* Mo3MgSrO8 in R-3, No. 148: ML-r2SCAN meta-GGA shear modulus μ 43.5 GPa
* AlTmSe3 in C2/m, No. 12: ML-r2SCAN+rVV10 hole effective mass 0.83 m_e